# Machine-learning estimates for possibly hypothetical materials (not first-principles results)

[ML-HSE06 hybrid DFT] Cu8 F36 K3 Rb9 Zn4 (I-4m2, No. 119): estimated band gap = 4.38 eV